{"compound": "Sr6Hf3Cu6Se4S17", "space_group": "C2/m", "system": "(20-1) surface", "method": "an ML model of the study of adsorption in HSE06 (starting from r²SCAN+rVV10's structures)", "CO adsorption energy (HSE06) [eV]": -0.47}
{"compound": "Li₂PaSbO₆", "space_group": "R-3, #148", "system": "lithium–antimony anti-site defect pair, charge: 0", "method": "ML-r2SCAN", "E_f (close antisite pair) [eV]": 3.34}
{"compound": "a-ZnSbSe (atomic ratio Zn:Sb:Se = 8:24:68)", "method": "ML-r2SCAN", "remark": "a learned potential made the glass", "dielectric constant κ (static)": 21.1}
{"compound": "(01-11)-oriented Ca₂Ta₄C₅ surface", "space_group": "P-3m1, #164", "method": "ML-r2SCAN", "E_vac − E_F [eV]": 3.13}
{"compound": "Ca₃Cu₄Sn₇", "space_group": "C2/m, #12", "method": "ML-r2SCAN", "modulus of rigidity (G) [GPa]": 29.0}
{"compound": "SrCa₇C₈O₂₄", "space_group": "P1, #1", "method": "ML-r2SCAN", "hole eff. mass [m_e]": 12.5}
{"compound": "AgZn on AlGaN2(10-10)", "method": "ML-r2SCAN", "interfacial energy γ [J/m^2]": 1.54}
{"compound": "Cu₂Te", "space_group": "P-3m1, #164", "method": "ML-r²SCAN+D4, from the Fermi surface", "average plasma frequency [eV]": 5.28}
{"compound": "(0 0 1)-oriented LiPtRu₂O₆ surface", "space_group": "Cmcm, #63", "method": "ML-r2SCAN", "specific surface energy [J/m^2]": 1.08}
{"compound": "P63/mmc Pm(0001) on Fm-3m Au(100), fit 3", "method": "ML-r²SCAN+rVV10", "remark": "this method failed a lab check", "ideal work of separation (W_sep) [J/m^2]": 3.47}
{"compound": "Lu₆Ti₄Cd", "space_group": "P6₃/mmc, #194", "method": "ML-PBEsol", "modulus of rigidity (G) [GPa]": 33.6}
{"compound": "HfS₂ monolayer contacted by PdTe₂", "method": "ML-r²SCAN+rVV10 with HSE06 band edges", "remark": "this method failed a lab check", "electron Schottky barrier [eV]": 0.29}
{"compound": "ScNbO4", "space_group": "P2/c", "method": "ML-r2SCAN", "predicted band gap [eV]": 4.03}
{"compound": "W₅Si₃ contact on Si(001)", "method": "ML-r²SCAN with HSE06 band edges", "remark": "this method failed a lab check", "electron Schottky barrier [eV]": 0.59}
{"compound": "C₁₆H₁₆Cl₂N₄", "space_group": "P-1, #2", "method": "ML-r²SCAN+rVV10", "average electron effective mass [m_e]": 5.0}
{"compound": "SrMg₂WN₄", "space_group": "Pmn2₁, #31", "method": "ML-r2SCAN", "predicted band gap [eV]": 3.33}